Learned estimates of DFT results for materials that may not exist (not calculations).

We ran ML-r2SCAN+rVV10 on a single Eu ↔ Ge site swap in EuGeP [P4/nmm] (charge: 0) and found that its energy required to interchange two atoms on nearby lattice sites is 3.50 eV.
We ran ML-r2SCAN meta-GGA on Cd and Zn on each other's sites in CdZnSi2Sb4 [I-4] (charge: 0) and found that its energy required to interchange two atoms on nearby lattice sites is -0.06 eV.
We ran ML-r2SCAN+rVV10 on a single Ge ↔ Lu site swap in Lu2GeTe [R-3m] (charge: 0) and found that its energy required to interchange two atoms on nearby lattice sites is 8.00 eV.
We ran ML-r2SCAN+U on a single Co ↔ Ge site swap in Sr2CoGe2O7 [P-421m] (charge: 0) and found that its energy required to interchange two atoms on nearby lattice sites is 1.72 eV.
We ran ML-r2SCAN meta-GGA on Ca and Sn on each other's sites in Ca4Sn3O10 [Pbca] (charge: 0) and found that its energy required to interchange two atoms on nearby lattice sites is 2.07 eV.
When a single Si ↔ Y site swap in Y6Si3SeS2 [C2/m] (charge: 0) is calculated with ML-r2SCAN meta-GGA, the energy required to interchange two atoms on nearby lattice sites is 7.21 eV.
When a single Ge ↔ W site swap in tungsten digermanide (WGe2) [I4/mmm] (charge: 0) is calculated with ML-r2SCAN meta-GGA, the energy required to interchange two atoms on nearby lattice sites is 4.27 eV.
We ran ML-r2SCAN meta-GGA on Pd and Sc on each other's sites in ScPd3 [P63/mmc] (charge: 0) and found that its energy required to interchange two atoms on nearby lattice sites is 2.04 eV.
When a single Na ↔ Pa site swap in Na2PaCl6 [P42/mnm] (charge: 0) is calculated with ML-r2SCAN+rVV10, the energy required to interchange two atoms on nearby lattice sites is 2.80 eV.
We ran ML-r2SCAN meta-GGA on Os and P on each other's sites in ThOs4P12 [Im-3] (charge: 0) and found that its energy required to interchange two atoms on nearby lattice sites is 4.81 eV.
We ran ML-r2SCAN meta-GGA on a single Ag ↔ Ni site swap in NiAg2 [Fddd] (charge: 0) and found that its energy required to interchange two atoms on nearby lattice sites is -0.07 eV.
We ran ML-r2SCAN+U on P and Ba on each other's sites in BaP2O4 [Pmmn] (charge: 0) and found that its energy required to interchange two atoms on nearby lattice sites is 5.50 eV.
We ran ML-r2SCAN meta-GGA on a single Ir ↔ Si site swap in ThCr2Si2-type LaIr2Si2 (charge: 0) and found that its energy required to interchange two atoms on nearby lattice sites is 3.29 eV.
We ran ML-r2SCAN meta-GGA on a single Ca ↔ Ni site swap in CaNi2P2 [I4/mmm] (charge: 0) and found that its energy required to interchange two atoms on nearby lattice sites is 5.24 eV.
We ran ML-r2SCAN meta-GGA on Ga and Bi on each other's sites in BiGaO3 [Pnma] (charge: 0) and found that its energy required to interchange two atoms on nearby lattice sites is 2.90 eV.
When a single Sn ↔ Mo site swap in MoSn3 [P63/mmc] (charge: 0) is calculated with ML-r2SCAN meta-GGA, the energy required to interchange two atoms on nearby lattice sites is 2.89 eV.
When Tl and Li on each other's sites in LiTlP2O7 [P21] (charge: 0) is calculated with ML-r2SCAN meta-GGA, the energy required to interchange two atoms on nearby lattice sites is 1.13 eV.
When Al and Sc on each other's sites in Sc2ZrAl [P4/mmm] (charge: 0) is calculated with ML-r2SCAN meta-GGA, the energy required to interchange two atoms on nearby lattice sites is 1.04 eV.
We ran ML-r2SCAN meta-GGA on a single Pd ↔ V site swap in VNi4Pd3 [C2] (charge: 0) and found that its energy required to interchange two atoms on nearby lattice sites is 0.14 eV.
When a single S ↔ Nd site swap in Nd2Cd5S8 [P2/m] (charge: 0) is calculated with ML-r2SCAN+rVV10, the energy required to interchange two atoms on nearby lattice sites is 4.30 eV.
When a single V ↔ Ta site swap in Ta3V7O25 [P4/n] (charge: 0) is calculated with ML-r2SCAN meta-GGA, the energy required to interchange two atoms on nearby lattice sites is 0.88 eV.
We ran ML-r2SCAN+rVV10 on a single Mg ↔ Y site swap in Y2MgSe4 [Fd-3m] (charge: 0) and found that its energy required to interchange two atoms on nearby lattice sites is 1.09 eV.
When Si and Fe on each other's sites in FeSiZr [C2/m] (charge: 0) is calculated with ML-r2SCAN meta-GGA, the energy required to interchange two atoms on nearby lattice sites is 1.89 eV.
We ran ML-r2SCAN meta-GGA on a single F ↔ O site swap in CaCuAsO4F [C2/c] (charge: 0) and found that its energy required to interchange two atoms on nearby lattice sites is 1.98 eV.
We ran ML-r2SCAN meta-GGA on Pd and Pt on each other's sites in CoIr2Pd2Pt [R3] (charge: 0) and found that its energy required to interchange two atoms on nearby lattice sites is -0.18 eV.
We ran ML-r2SCAN meta-GGA on Ni and Sn on each other's sites in LaNi2Sn [P-3] (charge: 0) and found that its energy required to interchange two atoms on nearby lattice sites is 1.71 eV.
We ran ML-r2SCAN meta-GGA on a single Rh ↔ Si site swap in ErRh2Si [Pnma] (charge: 0) and found that its energy required to interchange two atoms on nearby lattice sites is 2.52 eV.
When a single Ni ↔ Si site swap in Sr2NiSi3 [P-62m] (charge: 0) is calculated with ML-r2SCAN meta-GGA, the energy required to interchange two atoms on nearby lattice sites is 1.50 eV.
When a single Y ↔ Al site swap in Al2Y [I4/mmm] (charge: 0) is calculated with ML-r2SCAN meta-GGA, the energy required to interchange two atoms on nearby lattice sites is 2.75 eV.
When a single Ru ↔ Hf site swap in HfSnRu [P63/mmc] (charge: 0) is calculated with ML-r2SCAN meta-GGA, the energy required to interchange two atoms on nearby lattice sites is 2.12 eV.
We ran ML-r2SCAN meta-GGA on a single Al ↔ La site swap in La2AlGe3 [Imm2] (charge: 0) and found that its energy required to interchange two atoms on nearby lattice sites is 2.88 eV.
We ran ML-r2SCAN meta-GGA on N and Nb on each other's sites in Nb5N4 [R-3m] (charge: 0) and found that its energy required to interchange two atoms on nearby lattice sites is 10.18 eV.